Values estimated by a neural network for real and hypothetical materials (not simulated directly).

ML-r2SCAN+rVV10 run on orthorhombic Sr₄SnSe₂S₃ in Imm2, No. 44, neutral missing tin atom, Sn-rich finished: formation energy = 0.9 eV